# Estimates from a network trained on simulations for possibly hypothetical materials

## Sr<sub>4</sub>PdC (C2/c)
ML-r2SCAN meta-GGA results
states at the Fermi level: 0.614 per eV per atom